Surrogate-model predictions for known or invented materials.

Br3FrSn [Pm-3m], vacancy-mediated Br self-diffusion, ion charge: -1, path: the easiest; ML-HSE06 on a learned potential's paths; activation barrier for hopping 0.46 eV
Al0.5Ga0.5P/Al0.25Ga0.75As on GaAs(001); ML-HSE06+SOC (remark: this method failed a lab check); VBO (first layer − the second layer) -0.46 eV